{"formula": "crystalline LuZrN2 on amorphous ZrO2", "xc": "ML-DFT (r2SCAN)", "remark": "a learned potential made the glass", "unrelaxed W_sep [J m-2]": 2.69}
{"formula": "Y3Cu2Au4", "sg": "C2/m", "case": "(20-1) surface", "xc": "ML-DFT (r2SCAN)", "vacuum work function [eV]": 3.48}
{"formula": "Sb(0001) [R-3m] on top of ZnGeN2(100) [Pna21]", "xc": "ML-r²SCAN+rVV10", "remark": "this method failed a lab check", "work per unit area to separate the interface into two free surfaces [J m-2]": 0.85}
{"formula": "Cs2BaMgIn2Se13", "sg": "#14", "case": "P replacing Se", "xc": "ML-hybrid DFT (HSE06)", "remark": "further charges may be stable", "(+/0) level relative to the valence band maximum [eV]": 0.48}